Neural-network predictions for real and hypothetical materials

When Na3BiSe3 (P213) is calculated with ML-r2SCAN and r2SCAN+rVV10, the electronic dielectric constant is 6.07.
When LaY3S6 (R-3) is calculated with ML-r2SCAN and r2SCAN+rVV10, the electronic dielectric constant is 5.28.
We ran ML-r2SCAN and HSE06 on AgBiF4 (I41/amd) and found that its electronic dielectric constant is 3.06.
When Cd3Be2O5 (Cmcm) is calculated with ML-r²SCAN, the electronic dielectric constant is 4.38.
We ran ML-r²SCAN on Sr6SnO8 (Fm-3m) and found that its electronic dielectric permittivity ε_el (r2SCAN meta-GGA) is 3.33.
When Ca3Gd4O9 (R3) is calculated with ML-r2SCANh, the electronic dielectric constant is 3.65.
We ran ML-r2SCAN+U and HSE06 on Sr2MnCo2BiO8 (P21/c) and found that its electronic dielectric constant is 5.16.
We ran ML-HSE on LiCa4AlAs4 (P21) and found that its electronic dielectric constant is 7.78.
We ran ML-r²SCAN on Lu2(HPO3)3 (Pnma) and found that its electronic dielectric permittivity ε_el (r2SCAN meta-GGA) is 2.73.
When TaBr4Cl (P-1) is calculated with ML-r²SCAN, the electronic dielectric constant is 4.09.
When Ca2FeCrO5 (Pnma) is calculated with ML-r2SCAN+U and HSE06, the electronic dielectric constant is 4.33.
We ran ML-HSE on NdMoO5 (P21/c) and found that its electronic dielectric constant is 3.38.
When Hg4ZnAs2I4 (I-4) is calculated with ML-r²SCAN, the electronic dielectric permittivity ε_el (r2SCAN meta-GGA) is 7.04.
We ran ML-r2SCAN and HSE06 on NaYbF4 (I41/a) and found that its electronic dielectric constant is 2.10.
When Pb3SnTe4 (Cmmm) is calculated with ML-HSE, the electronic dielectric constant is 25.0.
When CaPb(PO4)2 (P-1) is calculated with ML-HSE, the electronic dielectric constant is 3.27.
We ran ML-r²SCAN on Mg4Hg8Te2SeS9 (I-42m) and found that its electronic dielectric permittivity ε_el (r2SCAN meta-GGA) is 7.56.
We ran ML-HSE on Co(H2PO2)2 (R-3) and found that its electronic dielectric constant is 2.64.
We ran ML-HSE on α-copper diarsenate and found that its electronic dielectric constant is 3.37.
When Ca2BeCrN4 (R-3) is calculated with ML-HSE, the electronic dielectric constant is 5.70.
When NiSb4AlSe8 (P21) is calculated with ML-r²SCAN, the electronic dielectric permittivity ε_el (r2SCAN meta-GGA) is 12.2.
When Ba3PbCl8 (Pm) is calculated with ML-HSE, the electronic dielectric constant is 3.21.
When ZnAl2SnN4 (I-4) is calculated with ML-r²SCAN, the electronic dielectric permittivity ε_el (r2SCAN meta-GGA) is 5.28.
When NaWO2(AsO4) (Cm) is calculated with ML-r²SCAN, the electronic dielectric permittivity ε_el (r2SCAN meta-GGA) is 3.49.
We ran ML-r²SCAN on Cu3NbTeSe3 (R3m) and found that its electronic dielectric constant is 7.46.
We ran ML-r²SCAN on NaAl5P4Te2 (I-4m2) and found that its electronic dielectric permittivity ε_el (r2SCAN meta-GGA) is 7.08.
When BaMg(SeS4)2 (R-3) is calculated with ML-r²SCAN, the electronic dielectric constant is 5.73.
We ran ML-r²SCAN on Sr2ScAlS5 (Cmc21) and found that its electronic dielectric constant is 5.11.
We ran ML-r²SCAN on La6Nb2Ga2Sn2O19 (I-42d) and found that its electronic dielectric permittivity ε_el (r2SCAN meta-GGA) is 4.87.
We ran ML-r²SCAN on LaAgO3 (Pbcm) and found that its electronic dielectric constant is 5.98.
When Y2Cu(SeO3)4 (P21/c) is calculated with ML-HSE, the electronic dielectric constant is 3.20.
When ZrGa12SnTe7Se9 (R3) is calculated with ML-r²SCAN, the electronic dielectric permittivity ε_el (r2SCAN meta-GGA) is 8.2.